About these data: all values are estimated by a machine-learned model of the named method and are neither calculated nor measured. Some random noise has been added.

Property: interface segregation energy (referenced to the dopant inside the semiconductor, negative if the best interface site attracts it); system: the Cr_i defect at the boundary between Si(110) and a film of Au (remark: an idealized interface); estimated r2SCAN value: -1.0 eV.
In this work, the pair binding energy for neutral pair from neutral constituents (energy cost of separating the pair) for a tin–ruthenium defect pair (Sn_Si–Ru_Si) in Si at the estimated HSE06 level is about 0.2 eV.
At the estimated r²SCAN+rVV10 level, the relaxed interfacial work of separation for a layer of Cu(111) on a substrate of In2O3(0001) (corundum type) with 0.62 ML of silicon sandwiched between them (remark: this method failed a lab check: a work of adhesion's change between two substrates) is about 2.14 J/m^2.
Here the work of adhesion (energy per area to part the interface into relaxed surfaces, leaving the impurity where the energy is lower) for Cr(110)/sinoite-structured Si2N2O(110) with 2.6 carbon atoms per square nanometre between film and substrate (remark: this method failed its lab check) is given by estimated r²SCAN+rVV10 as 2.0 J/m^2.
Here the relaxed adhesion energy (work per area to split the interface, minimized over which surface keeps the impurity) for the interface between Re(0001) and Pb-ended tetragonal perovskite-structured PbTiO3(100) containing magnesium at a dose of 6.9e14 cm^-2 (remark: this method failed a lab check: a work of adhesion's change between two substrates) is given by estimated r²SCAN+rVV10 as 1.83 J/m^2.
In estimated r2SCAN, the segregation energy (minimum dopant energy over interface sites minus its energy within the semiconductor) associated with the fluorine interstitial in the interfacial region of a-HfO2/Si(100) (remark: an idealized interface; a learned potential made the glass) is about -2.49 eV.
Within the estimated r2SCAN approximation, the relaxed separation energy per unit area for β-YF3-structured YF3(001) coated with W(110), with phosphorus impurities at 5.7e14 cm⁻² at the boundary (remark: not checked against measurements) takes the value about 0.2 J/m^2.
This section concerns the Ga(010)/rutile-structured MgF2(100) interface after the addition of 2.7 hydrogen atoms per square nanometre (remark: not checked against measurements), whose relaxed separation work (lower of the values for leaving the impurity on the film or on the substrate) in estimated r2SCAN is 0.22 J/m^2.
Evaluating the binding energy Eb (neutral pair from neutral constituents, positive means attraction) for a B interstitial defect next to a substitutional P impurity at the Ge site in rutile germanium oxide (P4₂/mnm, no. 136) with estimated HSE06 gives 1.6 eV.
The table lists the estimated r2SCAN relaxed separation work (lower of the values for leaving the impurity on the film or on the substrate) for Ni(111) deposited over 8.3 titanium atoms per square nanometre on Pt-ended delafossite-structured PtCoO2(0001) (remark: not checked against measurements) as 3.4 J/m^2.
Applied to the Nb(110)/Pb-ended tetragonal perovskite-structured PbTiO3(100) junction incorporating fluorine at 0.89 monolayer coverage (remark: this method failed a lab check: a work of adhesion's change between two substrates), estimated r²SCAN+rVV10 gives the work of adhesion (energy per area to part the interface into relaxed surfaces, leaving the impurity where the energy is lower) as 0.1 J/m^2.
For interstitial Na next to interstitial Pd in cubic BAs (F-43m), we find the estimated HSE06 binding energy (positive if they attract) (between neutral defects) to be 1.6 eV.
At the estimated HSE06 level, the binding energy Eb (energy released on pairing) for neutral defects for the hydrogen–bismuth complex (H_i–Bi_O) in hafnon (hafnium orthosilicate) is about 2.9 eV.
According to estimated HSE06, the total binding energy (energy released on assembling the neutral cluster from isolated neutral defects) for the dopant-decorated vacancy InC3V in Si equals about 2.7 eV.
When the K(110)/calcium hexaboride-structured YB6(111) interface with 8.3 atoms of aluminum per square nanometre (remark: this method has passed no lab check, and failed one on pairs that react) is treated with estimated r²SCAN+rVV10, the work of adhesion (energy per area to part the interface into relaxed surfaces, leaving the impurity where the energy is lower) is 1.06 J/m^2.
The estimated r2SCAN number for the relaxed separation energy per unit area of an overlayer of Au(001) on aluminium diboride-structured ScB2(10-11) with fluorine at an areal density of 11.5 nm^-2 at the buried interface (remark: not checked against measurements) is 0.1 J/m^2.
Estimated HSE06 pairing energy for neutral defects (energy cost of separating the pair) for Ba on Ge's site next to Na on Ge's site in zinc-blende SiGe (F-43m, an ordered alloy): 2.8 eV.
Estimated r²SCAN+rVV10 predicts the interfacial work of separation (both surfaces relaxed, impurity retained by the one that binds it more strongly) for Ag(111) deposited over a sheet density of 1.2e15 fluorine atoms per cm² on MnP-structured NiGe(111) (remark: this method has passed no lab check, and failed one on pairs that react) to be about 1.31 J/m^2.
